Approximate values from a learned model

1. Fr2SbBr5 (I4mm): ML-r2SCAN+rVV10 effective mass of holes 2.10 mₑ
2. Cu3Al2 (121) (P4/m): an ML model of the study of adsorption in HSE06 (starting from r2SCAN's structures) adsorption energy E_ads of H at the HSE06 level -0.17 eV
3. Fe2PdGe2B2 (Pmna), neutral V_Ge, Ge-rich regime: ML-r2SCAN defect formation enthalpy ΔH_f 1.07 eV
4. In0.625Ga0.375As/Zn0.4375Cd0.5625S0.5Te0.5 interface (substrate: InP(001)): ML-HSE06 + SOC (remark: this method failed a lab check) conduction-band offset (Zn0.4375Cd0.5625S0.5Te0.5 minus In0.625Ga0.375As) 0.61 eV